orthorhombic Ag10Zn2Ca (#69), Ag–Zn antisite pair, charge: 0 by ML-DFT-r2SCAN → ΔE for site exchange of a nearby atom pair -0.05 eV
tetragonal BiIn2Ca (#119) by ML-DFT-r2SCAN → bulk modulus B0 39.9 GPa